{"formula": "cubic SrBe₇SO₇", "sg": "F4̄3m", "xc": "ML-r2SCAN meta-GGA", "α_V/3 at 300 K [×10⁻⁶ K⁻¹]": 7.1}
{"formula": "tetragonal TaTi₅AlN₅", "sg": "I4̄m2", "xc": "ML-r²SCAN, quasi-harmonic to first order", "r²SCAN orientation-averaged coefficient of linear thermal expansion at 300 K [×10⁻⁶ K⁻¹]": 6.8}
{"formula": "monoclinic SiV₅Rh₄", "sg": "C2/m", "xc": "ML-r²SCAN, quasi-harmonic to first order", "r²SCAN orientation-averaged coefficient of linear thermal expansion at 300 K [×10⁻⁶ K⁻¹]": 8.3}
{"formula": "monoclinic BaPbSi₂O₆", "sg": "P2₁", "xc": "ML-r2SCAN meta-GGA", "α_V/3 at 300 K [×10⁻⁶ K⁻¹]": 9.9}